Surrogate-model predictions

Formula, Space group, System, Method, Remark, Result
monoclinic hafnium dioxide, "P2₁/c, monoclinic", Fe–O defect pair (Fe_Hf–Oᵢ), ML-estimated HSE06, -, binding energy Eb for (Fe_Hf-Oᵢ)²⁺ from Fe_Hf⁰ + Oᵢ²⁺ (> 0 is attractive) 0.54 eV
4H-silicon carbide, -, Mg–K defect pair (Mg_C–Kᵢ), estimated HSE06, shallow levels aren't counted, (2+/+) CTL above the VBM 0.53 eV